Estimates, from a fitted model

# ML-estimated bulk modulus K [gigapascals]; ML-estimated melting temperature [K]
Ru4As12Zr: 140 1500
LaMo2Si2O: 154 2000
EuCo2Sb2: 47.0 1400
K2MnH9: 18.2 600
B3Fe0.74Sn0.26: 211 1800
orthorhombic CdFe4Se4S [Imm2]: 43.4 1300
ReIrRhFe: 292 2100
ZrW: 168 2600
YSn4P12: 51 1000
rhombohedral BaSb6 [R-3m]: 27.8 830
Cs2H2PbC8N4O6: 18.4 680
HPt: 215 1000
KOs2Sb2: 53 1500
CsV2: 24.6 1000
Cu0.78Ni0.22: 152 1200
HgSiSb2: 60 720
BaLi2ZrSe4: 33.8 1400
orthorhombic CaMgH4 [Cmc2_1]: 47.1 990
Nb2.94Ta0.06Sn0.9: 161 2100
CeGdNi2Pb2O9: 138 1500
AgH (silver hydride): 55 700
BN3: 27.1 600
Ga2Y3: 62 1500
WB12 (tungsten dodecaboride): 252 2200